Rough figures, taken from calculations and perturbed at random

ferroelectric orthorhombic HfO2, Y-on-Hf substitution with substitutional Ta on the Hf site as its nearest neighbour | approximate HSE06 | thermodynamic charge transition level (0/-1) from the valence band: 4.33 eV
sapphire (Al2O3), Mg on Al's site | approximate HSE06 | transition level above valence band (+1/0): 0.37 eV
β-Si3N4, Mg substituting for Si | approximate HSE06 | (-1/-2) level measured from the valence band maximum: 1.72 eV
Hf0.5Zr0.5O2 in hafnia's polar orthorhombic form, with Hf and Zr in alternate (001) planes, Si on Hf's site | approximate HSE06 | position of the 0/-1 level above the VBM: 5.18 eV
4H-silicon carbide, vanadium-on-Si substitution neighboring a B-on-C substitution | approximate HSE06 hybrid DFT | transition level above valence band (0/-1): 1.65 eV
m-ZrO2, Ta at a Zr site paired with interstitial O | approximate HSE06 (remark: Ta_Zr–O_i(+1) is lower with its parts further apart) | transition level above valence band (+2/+1): 1.15 eV
cubic diamond (C), N_C-V_C pair | approximate HSE06 | -1/-2 ionization level above the VBM: 4.84 eV
wurtzite GaN (P63mc), 1NN complex of one Ga atom in an interstitial position with the B_Ga substitutional defect | approximate HSE06 (remark: B_Ga–Ga_i(+3) has rearranged away from the named sites) | (+3/+1) level measured from the valence band maximum: 1.93 eV
zinc-blende GaAs (F-43m), complex of a vacancy on the Ga sublattice and Zn occupying one Ga site at nearest-neighbour separation | approximate HSE06 (remark: Zn_Ga–v_Ga can rearrange into a lower defect) | -2/-3 level relative to the VBM: 1.21 eV
bixbyite In2O3 (Ia-3), complex of a Mg_In substitution and Zn substituting for In | approximate HSE06 | (0/-2) level measured from the valence band maximum: 2.12 eV
hexagonal La2O3 (P-3m1), complex of substitutional aluminum on the lanthanum sublattice and silicon replacing a lanthanum atom | approximate HSE06 | transition level above valence band (+1/-1): 3.77 eV
alpha-quartz SiO2 (P3221), carbon on the oxygen site | approximate HSE06 | location of ε(+2/0) above the valence band edge: 2.15 eV
2H-WS2, Re atom occupying a W site next to a missing W atom | approximate HSE06 | transition level above valence band (0/-1): 0.11 eV
3C-GaP, Mg_Ga substitution beside a Cd_Ga substitution | approximate HSE06 | transition level for -1/-2 relative to the VBM: 0.21 eV
zircon-type HfSiO4, La substituting for Hf beside B at a Si site | approximate HSE06 | thermodynamic charge transition level (0/-1) from the valence band: 1.81 eV
wurtzite AlN (P63mc), nearest-neighbour configuration of a single Ga atom replacing Al and a vacant N site | approximate HSE06 | transition level above valence band (+1/0): 3.97 eV
diamond cubic Si, 1NN complex of the Te-on-Si substitution with the Pt-on-Si substitution | approximate HSE06 (remark: at or just beyond a band edge in HSE06) | ε(0/-1) referenced to the valence band edge: 1.75 eV